In place of calculations or measurements, all entries below give a machine-learned model's estimate of what the named method would yield. Some random noise has been added.

The estimated hybrid DFT (HSE06) functional places the binding energy (positive if they attract) (between neutral defects) for Pt replacing In complexed with an In vacancy defect in bixbyite indium oxide at 0.9 eV.
Q: What is the estimated DFT (r2SCAN) work of adhesion (energy per area to part the interface into relaxed surfaces, leaving the impurity where the energy is lower) for Ir(001) deposited over carbon impurities at 1.1e15 cm⁻² on rutile-structured IrO₂(110) (remark: not checked against measurements)? A: about 2.40 J/m².
The binding energy (positive if they attract) (between neutral defects) for Hf$_{\mathrm{i}}$-Mn$_{\mathrm{W}}$ in 2H-WS$_{2}$, according to estimated hybrid DFT (HSE06), is about 1.3 eV.
When the In(101)/HfO₂(100) (polar orthorhombic hafnia type) stack with boron at a coverage of 0.75 ML between the layers (remark: not checked against measurements) is treated with estimated DFT (r2SCAN), the interfacial work of separation is about 0.62 J/m².
Applied to the Pt_i defect in the interfacial region of WP₂/Si(111) (remark: an idealized interface), estimated DFT (r2SCAN) gives the segregation energy (final minus initial energy as the dopant leaves the semiconductor interior for the best interface site) as -2.0 eV.
Based on estimated hybrid DFT (HSE06), the pair binding energy (positive if bound) for neutral pair from neutral constituents for Sr on Zr's site next to interstitial N in monoclinic ZrO2 (P21/c) is estimated at 1.7 eV.
In the estimated hybrid DFT (HSE06) description of the defect in silicon made by adding an extra sulfur atom between lattice sites to the vacancy-dopant cluster Al4V, the trapping energy (energy released when the neutral cluster binds one more neutral interstitial) is 6.18 eV.
